Estimated by a model fitted to DFT

ML-HSE06 predicts that an empty O lattice site directly beside a vacant O site in baddeleyite (ZrO2) has a binding energy (positive if they attract) (Fermi level at the host's own trapped hole's level) of -0.45 eV.
ML-estimated HSE06 gives Mg on the Al site beside a Li_Al substitution in α-Al2O3 (space group R-3c) (remark: shallow levels aren't counted) a location of ε(0/-1) above the valence band edge of 1.17 eV.
ML-predicted HSE06 predicts that Re on Hf's site next to a vacancy of Hf in monoclinic HfO2 has a binding energy (positive if they attract) (Re_Hf(+2) + v_Hf(0) → Re_Hf–v_Hf(+2)) of 0.88 eV.
ML-estimated HSE06 gives the F_C-F_C complex in 4H-SiC (space group P63mc) a binding energy at E_F = mid-gap of 0.93 eV.
surrogate HSE06 predicts that Zn substituting for Si immediately neighbouring substitutional Cl on the Si site in silicon (remark: shallow levels aren't counted) has a +1/0 level relative to the VBM of 0.92 eV.
ML-estimated HSE06 gives the 1NN complex of the Al_Si substitutional defect with the C interstitial in β-Si3N4 a binding energy of the complex formed via Al_Si(-1) + C_i(-2) → Al_Si–C_i(-3) of -0.88 eV.
ML-HSE06 gives the Hf_Ga-Zr_Ga pair in wurtzite GaN (remark: shallow levels aren't counted) a transition level for +2/+1 relative to the VBM of 3.01 eV.
ML-estimated HSE06 gives the nearest-neighbour configuration of Mn occupying one Hf site and an interstitial Co atom in Hf0.5Zr0.5O2 in hafnia's polar orthorhombic form, with Hf and Zr in alternate (001) planes a binding energy of the complex formed via Mn_Hf(0) + Co_i(+2) → Mn_Hf–Co_i(+2) of 0.82 eV.